Approximate values: calculated results with some random noise added.

The entry for a Σ5(210) Rh grain boundary with B at interstitial site 1 and P at the loose substitutional site records the approximate r²SCAN (VASP, on a learned potential's structure, cutoff ev: 450, mesh ang: 32, semicore: True) per-defect segregation energy as -1.11 eV.
Applied to Pb in Mo at 650 K, approximate r²SCAN gives the segregation energy at the most favourable site as about -1.78 eV.
Next is the complex formed by a Ge dopant on an Al site and an Al vacancy in α-Al$_{2}$O$_{3}$ (remark: Ge_Al–v_Al(+2) can rearrange into a lower defect; the host may rearrange around Ge_Al–v_Al(+2); Ge_Al–v_Al can rearrange into a lower defect), where approximate HSE puts the (+2/+1) defect level below the bottom of the conduction band at 7.42 eV.
Within the approximate r²SCAN+rVV10 with HSE06 band edges approximation, the barrier height for holes going from BaMoO$_{4}$ to K$_{3}$As for I41/a BaMoO4(001) on P63/mmc K3As(10-11) takes the value -4.85 eV.
In the case of the complex formed by an Al dopant on a Si site and a Sn dopant on a Si site in alpha-quartz SiO$_{2}$, the pair binding energy for $\mathrm{Al_{Si}}^{+1}$ + $\mathrm{Sn_{Si}}^{0}$ → ($\mathrm{Al_{Si}}$-$\mathrm{Sn_{Si}}$)$^{+1}$ (energy cost of separating the pair) from approximate HSE is 0.3 eV.
We report the approximate r²SCAN+rVV10 with HSE06 band edges barrier height for holes going from TaRuSb to Cu$_{2}$HgGeS$_{4}$ for TaRuSb(110)/Cu$_{2}$HgGeS$_{4}$(110) as about -0.13 eV.
For B_Si in the film at the a-Ti$_{0.33}$(Si,Ge)0.67/Si$_{0.5}$Ge$_{0.5}$ interface (sample 2, site 6, neighbors: 6 Ti, 1 Ge, 1 Si), the change in electron Schottky barrier height at the approximate r²SCAN (VASP, relaxed) level of theory is 0.02 eV.
Q: What is the approximate r²SCAN migration barrier along [0 0 1] for diffusion of interstitial Mn in HfO$_{2}$ (Pca2$_{1}$, polar orthorhombic, q=0, unpaired electrons: 1) (remark: If the spin changes on the way, to 3 unpaired electrons, the barrier in r2SCAN could be as low as 1.61 eV; If the spin changes on the way, to 3 unpaired electrons, the barrier in HSE06 could be as low as 1.47 eV)? A: 2.2 eV.
The value we adopt for the approximate r²SCAN+rVV10 with HSE06 band edges barrier height for holes going from In$_{2}$Se$_{3}$-oct to PtSeTe of the 2D heterostructure PtSeTe/In2Se3-oct (remark: unreliable, as it has next to no gap; this method failed a lab check: barrier for holes) is -1.77 eV.
Approximate HSE pair binding energy for neutral pair from neutral constituents (energy cost of separating the pair) for the complex formed by a Ca dopant on a Ga site and a N dopant on an O site in beta-Ga$_{2}$O$_{3}$ (C2/m): 0.71 eV.
For the complex formed by a Ti dopant on a Zr site and an O vacancy in baddeleyite (ZrO$_{2}$), we find the approximate HSE pair binding energy for $\mathrm{Ti_{Zr}}^{0}$ + $\mathrm{V_{O}}^{+2}$ → ($\mathrm{Ti_{Zr}}$-$\mathrm{V_{O}}$)$^{+2}$ (energy cost of separating the pair) to be about 0.69 eV.
The approximate r²SCAN data give the ΔE relative to the closest pair (lowest found, q = +1, d = 3.85 Å) for F on O's site next to Mg on Zn's site in InGaZnO4 (P2/m, an ordered alloy) as 0.09 eV.
For diffusion of interstitial Na in Ga$_{2}$O$_{3}$ (C2/m, β-phase, q=+1), the approximate HSE migration barrier along [0 1 0] is about 0.45 eV.
Based on approximate r²SCAN, the migration barrier along [0 0 1] for diffusion of interstitial Pt in GeO$_{2}$ (P3$_{1}$21, α-quartz, q=+2) is estimated at 0.57 eV.
Our approximate HSE estimate of the metastable (+3/+2) defect level above the top of the valence band for Y on Sn's site next to a vacancy of O in alpha-SnO (P4/nmm) (remark: Y_Sn–v_O(+3) has rearranged away from the named sites) is about 0.20 eV.
For reference, the approximate r²SCAN with HSE06 band edges p-type Schottky barrier height for Os on InAlP2(001) (remark: this method failed a lab check: a barrier's change between two contacts on one III–V crystal; this method failed a lab check: a barrier's change between two nitrides or other such compounds on Si or Ge) is 0.89 eV.
In the case of C on Al's site next to N on O's site in alpha-Al2O3 (R-3c), the (0/-2) defect level below the bottom of the conduction band from approximate HSE is 2.9 eV.
